# Surrogate-model predictions (not calculations)

We ran ML-r2SCAN+rVV10 with HSE06 band edges on F-43m ZnS(110) on I-42m Cu2HgSiTe4(110), fit 3 and found that its valence band offset ΔEv (positive if lower in Cu2HgSiTe4) is -1.42 eV. We ran ML-r2SCAN+rVV10 with HSE06 band edges on a MgF2 (110)/SrSe (100) junction and found that its valence band offset ΔEv (positive if lower in SrSe) is -5.79 eV. When P4/nmm BiOCl(001) on I-42d ZnSnP2(110), fit 3 is calculated with ML-r2SCAN+rVV10 with HSE06 band edges, the valence band offset ΔEv (positive if lower in ZnSnP2) is -2.81 eV. We ran ML-r2SCAN+rVV10 with HSE06 band edges on a ZrGeO4 (001)/NiBr2 (0001) junction and found that its valence band offset ΔEv (positive if lower in NiBr2) is -1.51 eV. When a ThNiSn (110)/hexagonal GaN (10-10) junction is calculated with ML-r2SCAN+rVV10 with HSE06 band edges, the valence band offset ΔEv (positive if lower in GaN) is 2.04 eV. We ran ML-r2SCAN+rVV10 with HSE06 band edges on a Hf2N2S (0001)/AlInN2 (010) [wurtzite (10-10)] junction and found that its valence band offset ΔEv (positive if lower in AlInN2) is 0.89 eV. We ran ML-r2SCAN+rVV10 with HSE06 band edges on a SnS (100)/BaBr2 (001) junction, coincidence cell 2 and found that its valence band offset ΔEv (positive if lower in BaBr2) is 1.91 eV. We ran ML-r2SCAN+rVV10 with HSE06 band edges on a ZnGeN2 (010)/trigonal SiO2 (10-10) junction and found that its valence band offset ΔEv (positive if lower in SiO2) is 2.13 eV. When a CuGaSe2 (110)/CuGaSe2 (110) junction, coincidence cell 2 is calculated with ML-r2SCAN+rVV10 with HSE06 band edges, the valence band offset ΔEv (positive if lower in the substrate) is 0.04 eV. When Fm-3m LaN(100) on Fd-3m Ge(110), fit 2 is calculated with ML-r2SCAN+rVV10 with HSE06 band edges, the valence band offset ΔEv (positive if lower in Ge) is -0.95 eV. We ran ML-r2SCAN+rVV10 with HSE06 band edges on a RbTbS2 (10-14)/Si (100) junction (remark: 4f levels left out) and found that its valence band offset ΔEv (positive if lower in Si) is -1.83 eV. When R32 Ga7Te10(01-12) on Pm-3m K3AuO(110) is calculated with ML-r2SCAN+rVV10 with HSE06 band edges, the valence band offset ΔEv (positive if lower in K3AuO) is -0.16 eV. We ran ML-r2SCAN+rVV10 with HSE06 band edges on P-3m1 SrZn2P2(0001) on Fm-3m GeTe(100) and found that its valence band offset ΔEv (positive if lower in GeTe) is -0.48 eV. We ran ML-r2SCAN+rVV10 with HSE06 band edges on a SrF2 (110)/RbPrSe2 (10-14) junction, coincidence cell 2 (remark: 4f levels left out) and found that its valence band offset ΔEv (positive if lower in RbPrSe2) is -5.02 eV. We ran ML-r2SCAN+rVV10 with HSE06 band edges on a ZnSe (110)/HfSe3 (001) junction and found that its valence band offset ΔEv (positive if lower in HfSe3) is -0.31 eV. We ran ML-r2SCAN+rVV10 with HSE06 band edges on a K2S (110)/Te (10-10) junction and found that its valence band offset ΔEv (positive if lower in Te) is -1.35 eV. When a ThOSe (001)/SrMg2Bi2 (0001) junction is calculated with ML-r2SCAN+rVV10 with HSE06 band edges, the valence band offset ΔEv (positive if lower in SrMg2Bi2) is -2.07 eV. We ran ML-r2SCAN+rVV10 with HSE06 band edges on a CaPtF6 (01-12)/PtF4 (010) junction and found that its valence band offset ΔEv (positive if lower in PtF4) is -0.07 eV. When a NiCl2 (0001)/cubic C (100) junction is calculated with ML-r2SCAN+rVV10 with HSE06 band edges, the valence band offset ΔEv (positive if lower in C) is -1.32 eV. When Fddd Sc2Se3(001) on I-43d Bi4Si3O12(110) is calculated with ML-r2SCAN+rVV10 with HSE06 band edges, the valence band offset ΔEv (positive if lower in Bi4Si3O12) is 2.27 eV. We ran ML-r2SCAN+rVV10 with HSE06 band edges on a SrCuAs (10-10)/ZnAl2S4 (100) junction and found that its valence band offset ΔEv (positive if lower in ZnAl2S4) is 2.80 eV. When F-43m AlP(100) on P21/m V2O5(001) is calculated with ML-r2SCAN+rVV10 with HSE06 band edges, the valence band offset ΔEv (positive if lower in V2O5) is 1.73 eV. We ran ML-r2SCAN+rVV10 with HSE06 band edges on a LiCl (100)/Ge (110) junction and found that its valence band offset ΔEv (positive if lower in Ge) is -3.50 eV. When F-43m GaAs(110) on P42/nmc Zn3P2(001) is calculated with ML-r2SCAN+rVV10 with HSE06 band edges, the valence band offset ΔEv (positive if lower in Zn3P2) is -0.19 eV.